Estimates for ideal, clean interfaces

Formula	Theory	Remark	Separation work [J/m^2]
Fm-3m TbTe(100) on Pm-3m Sr3BiN(110)	ML-r2SCAN+rVV10	this method failed a lab check: work of separation	0.6
P6/mmm YCu₅(101̄0) grown on I4/mcm Hf₂Si(101)	ML-r2SCAN+rVV10	-	3.3
P4₂/mnm MoO₂(101) grown on Pm3̄m TmMg(100)	ML-r2SCAN+rVV10	-	4.2
Fm3̄m TbAs(100) grown on Fm3̄m Au(111)	ML-r2SCAN+rVV10	-	1.6